README: all listed values are machine-learned estimates of what the stated method would give and should not be cited as calculations or measurements. Some random noise has been added.

Method: surrogate DFT-r2SCAN; property: interfacial segregation energy (energy at the preferred interface site, taking the semiconductor interior as zero); structure: Se at a site normally held by Si where Nb5Si3 meets SiGe(100) (remark: an idealized interface); value: -2.6 eV.
For the interfacial segregation energy for In occupying one Si site at the junction of Ni3Ge and Si(100) (remark: an idealized interface), the surrogate DFT-r2SCAN value is -1.2 eV.
For a system consisting of the N_Si substitutional defect at an interface site in the ZrGe/Si(100) stack (remark: an idealized interface), the surrogate DFT-r2SCAN segregation energy is -2.85 eV.
We report the surrogate DFT-r2SCAN best-site segregation energy (interface minus semiconductor interior) for the TiNi2Ga/Si(100) heterointerface hosting In on a host lattice site (remark: an idealized interface) as about -1.0 eV.
What does surrogate DFT-r2SCAN give for the segregation energy (energy change on moving the dopant from inside the semiconductor to its most stable interface site) of Si on the Ge sublattice sitting between the Sn film and the Ge(111) surface (remark: an idealized interface)? -0.2 eV.
For the Ag interstitial at the a-Al0.9Mg0.1O1.45/SiGe(100) interface (remark: an idealized interface; a learned potential made the glass), the bulk-to-interface segregation energy expected from surrogate DFT-r2SCAN is -1.96 eV.
With exchange and correlation described by surrogate DFT-r2SCAN, the interfacial segregation energy for Sc (hcp) on Ge(100) with As substituting for Ge at the interface (remark: an idealized interface) is -1.3 eV.
The short answer is that the surrogate DFT-r2SCAN segregation energy (best interface site versus semiconductor bulk, negative values favour pile-up) for Sb at a site normally held by Si at the Cu (fcc)/Si(111) interface (remark: an idealized interface) is -0.83 eV.
Checked the surrogate DFT-r2SCAN dopant segregation energy (positive if the dopant prefers the semiconductor interior to every interface site) for a single Sn atom replacing Si at the interface of Si(110) with an overlayer of Pt2Sn3 (remark: an idealized interface) and got -0.6 eV.
For an extra Ni atom between lattice sites at the buried interface of Zr5Ge3-covered Ge(110) (remark: an idealized interface), we find the surrogate DFT-r2SCAN interface segregation energy (referenced to the dopant inside the semiconductor, negative if the best interface site attracts it) to be about -2.00 eV.
Using surrogate DFT-r2SCAN, we find that the segregation energy (minimum dopant energy over interface sites minus its energy within the semiconductor) for Ge on the Si sublattice at the Si(111) face beneath a layer of ZrAs (remark: an idealized interface) is about 0.0 eV.
